crystal, symmetry, method, result
Mg2Pt2Sn3, C2/m, ML-DFT (r2SCAN), interband ε2 (3 eV) 13.1
SnSe4Te7, P-3m1, ML-r²SCAN+rVV10, mean sound speed 1.97 km/s
Nb3Cd2SiSb6As4, P21/m, ML-DFT (r2SCAN), formation energy with spin-orbit coupling -0.26 eV/atom
tetragonal Ge2Mg2Ni3, I41/acd, ML-DFT (r2SCAN), lead of parallel spins over the best other order 0 meV per magnetic atom
orthorhombic AgHgS2SeY, Cmcm, ML-r²SCAN+rVV10 shifted to the HSE06 gap, predicted onset above band gap 0.188 eV
orthorhombic CuSiTe3Y, Pnma, ML-r²SCAN+rVV10, predicted least direct gap with spin-orbit coupling 0.77 eV
orthorhombic Bi4K2S12Sc3U3, P212121, ML-r²SCAN+rVV10, cohesive energy 4.84 eV/atom
monoclinic Mo12Pd2Y5, C2/m, ML-DFT (r2SCAN), cohesive energy 5.19 eV/atom
trigonal O3Rb2Te, P-3, ML-DFT (r2SCAN), mean phonon frequency 228 cm-1
orthorhombic Ca2Ga3LiMg3Rh, Cmmm, ML-DFT (r2SCAN), mean sound speed 3.10 km/s
orthorhombic F6SrTlZn, Imma, ML-r²SCAN shifted to the HSE06 gap, birefringence at long wavelengths 0.081
"F-43m AlP(111)A on P63/mmc Os(10-10), fit 2", -, ML-r²SCAN+rVV10, shortest distance across 2.31 Å